monoclinic C13H13NO2S (P2_1) by ML-r2SCAN+rVV10 => effective hole mass 9.1 mₑ
monoclinic Br1 Cr2 O4 P1 (P2_1/c) by ML-r2SCAN+U => effective hole mass 20.2 mₑ
monoclinic Br4 Cl2 Cs2 W1 (C2/m) by ML-r2SCAN+U+rVV10 => effective hole mass 4.9 mₑ
orthorhombic Fe1 Mn1 O1 S1 (Ima2) by ML-r2SCAN, averaged at 300 K, over all directions => mean hole effective mass m_h* 6.0 mₑ
orthorhombic Na4 O11 S1 Si2 Ti1 (Pnma) by ML-r²SCAN => effective hole mass 11.9 mₑ
CsPO2S (P21/c) by ML-r²SCAN => effective hole mass 15.7 mₑ
Rb4LaTi2PbO9 (Ibam) by ML-r2SCAN+U => effective hole mass 4.7 mₑ
monoclinic As4 N4 (C2/c) by ML-r2SCAN+rVV10 => effective hole mass 0.81 mₑ
Ca3P2O2S6 (C2/m) by an ML model of a calculation of effective masses (r2SCAN on HSE06's structure, without spin-orbit coupling) => mean hole effective mass m_h* 1.21 mₑ
monoclinic Cl2 H2 N2 S1 Zn4 (P2_1/c) by ML-r2SCAN+rVV10 => effective hole mass 2.05 mₑ
monoclinic ordered Sr0.25Ca0.75Se (Pm) by ML-r2SCAN+rVV10 => effective hole mass 0.79 mₑ
tetragonal ordered PbZr0.75Ti0.25O3 (I4mm) by ML-r²SCAN => effective hole mass 0.71 mₑ
CsCeS2 (P63/mmc) by ML-r2SCAN, averaged at 300 K, over all directions => mean hole effective mass m_h* 44 mₑ
PuNpFe2O8 (I41md) by ML-r2SCAN+U => effective hole mass 5.9 mₑ
Cu2MnTi2O8 (Pmn21) by ML-r2SCAN+U => effective hole mass 5.6 mₑ
orthorhombic N4 Si2 Ti1 (Cmcm) by ML-HSE06 with spin-orbit coupling where it matters, averaged at 300 K, over all directions => direction-averaged hole mass from HSE06 0.82 mₑ
monoclinic Hg2 O7 P1 V1 (Cm) by ML-r²SCAN => effective hole mass 1.80 mₑ
K6HfO5 (I4mm) by ML-r²SCAN => effective hole mass 6.0 mₑ
orthorhombic B4 Hf3 O12 (Amm2) by ML-r²SCAN => effective hole mass 3.10 mₑ
monoclinic sodium indium chloride (NaInCl2) (Cm) by ML-r2SCAN+rVV10 => effective hole mass 0.76 mₑ
SrRh2Se4 (Pmmn) by ML-r²SCAN => effective hole mass 1.78 mₑ
PbAu2O4 (I41/a) by ML-r²SCAN => effective hole mass 2.34 mₑ
monoclinic thallium chromium sulfide (Tl3CrS3) (P2_1/m) by ML-r2SCAN+rVV10 => effective hole mass 0.45 mₑ
monoclinic zirconium tin tantalum oxide (Zr4SnTa2O14) (C2/c) by ML-r²SCAN => effective hole mass 3.4 mₑ
monoclinic H8 P4 Si1 (P2_1/c) by ML-r2SCAN+rVV10 => effective hole mass 2.57 mₑ
monoclinic Li4 N1 O7 Pa2 Yb1 (P2_1/c) by ML-r²SCAN => effective hole mass 5.6 mₑ
rhombohedral copper zirconium nitride (CuZr2N3) (R-3m) by ML-r²SCAN => effective hole mass 0.81 mₑ
monoclinic As2 Se1 Zn4 (P2/m) by ML-r2SCAN+rVV10 => effective hole mass 0.33 mₑ
Y5Ru2O12 (C2/m) by ML-r²SCAN => effective hole mass 8.4 mₑ
rhombohedral thorium osmium oxide (ThOsO6) (R-3m) by ML-r²SCAN => effective hole mass 2.92 mₑ
Fe5Pd2F12 (P-1) by ML-r²SCAN => effective hole mass 17.6 mₑ
Ca2InRuO6 (P21/c) by ML-r²SCAN => effective hole mass 3.5 mₑ